ML estimates for possibly hypothetical materials.

compound	space group	case	method	phonon frequency at which cumulative κ_lat reaches 90% of the total [cm⁻¹]
Sn3Mg2Ca12Te17	P222_1	at 300 K	ML-r2SCAN+rVV10	98
Gd2O7Se2	P4_2/ncm	at 300 K	ML-r2SCAN	233
Ti13Ge2Mo2O30	Pna2_1	at 300 K	ML-r2SCAN+U	204
ScAg3Y2S6	C2/m	at 300 K	ML-r2SCAN+rVV10	216